ML-DFT (r2SCAN) predicts that the largely disordered Al/a-ZrO$_2$ interface, interfacial oxygen 2 nm⁻² (remark: a learned potential made the glass) has an unrelaxed work of separation of 2.92 J/m^2.

ML-DFT (r2SCAN) gives the crystalline MoZn/a-HfSiO$_4$ interface (remark: a learned potential made the glass) an unrelaxed work of separation of 1.18 J/m^2.

ML-DFT (r2SCAN) gives the largely disordered IrSr/a-HfSiO$_4$ interface, interfacial oxygen 7 nm⁻² (remark: a learned potential made the glass) an unrelaxed work of separation of 2.21 J/m^2.

ML-DFT (r2SCAN) predicts that the IrTa/a-Al$_2$O$_3$ interface (remark: a learned potential made the glass) has an unrelaxed work of separation of 2.88 J/m^2.

ML-DFT (r2SCAN) predicts that the crystalline HfWC$_2$/a-ZrO$_2$ interface (remark: a learned potential made the glass) has an unrelaxed work of separation of 2.20 J/m^2.

ML-DFT (r2SCAN) predicts that the Ni$_3$In/a-HfO$_2$ interface, interfacial oxygen 2 nm⁻² (remark: a learned potential made the glass) has an unrelaxed work of separation of 1.83 J/m^2.

ML-DFT (r2SCAN) gives the Mo$_3$Be/a-ZrO$_2$ interface (remark: a learned potential made the glass) an unrelaxed work of separation of 2.97 J/m^2.

ML-DFT (r2SCAN) gives the largely disordered MoMg/a-HfO$_2$ interface (remark: a learned potential made the glass) an unrelaxed work of separation of 2.71 J/m^2.

ML-DFT (r2SCAN) predicts that the largely disordered BeTi/a-HfSiO$_4$ interface (remark: a learned potential made the glass) has an unrelaxed work of separation of 3.32 J/m^2.

ML-DFT (r2SCAN) predicts that the Ti$_3$Si/a-HfSiO$_4$ interface, interfacial oxygen 7 nm⁻² (remark: a learned potential made the glass) has an unrelaxed work of separation of 2.09 J/m^2.

ML-DFT (r2SCAN) predicts that crystalline Zr3CuN4 on amorphous HfSiO4 (remark: a learned potential made the glass) has an unrelaxed work of separation of 1.48 J/m^2.

ML-DFT (r2SCAN) gives Cu3La on amorphous HfO2 (remark: a learned potential made the glass) an unrelaxed work of separation of 2.61 J/m^2.

ML-DFT (r2SCAN) gives the Cr$_3$Ga/a-HfO$_2$ interface, interfacial oxygen 7 nm⁻² (remark: a learned potential made the glass) an unrelaxed work of separation of 2.49 J/m^2.

ML-DFT (r2SCAN) gives the Ga$_3$Ag/a-HfO$_2$ interface (remark: a learned potential made the glass) an unrelaxed work of separation of 0.72 J/m^2.

ML-DFT (r2SCAN) predicts that the Ni$_3$Ti/a-ZrO$_2$ interface, interfacial oxygen 2 nm⁻² (remark: a learned potential made the glass) has an unrelaxed work of separation of 3.55 J/m^2.

ML-DFT (r2SCAN) predicts that the crystalline Zr$_3$Mg/a-HfO$_2$ interface, interfacial oxygen 4.5 nm⁻² (remark: a learned potential made the glass) has an unrelaxed work of separation of 3.42 J/m^2.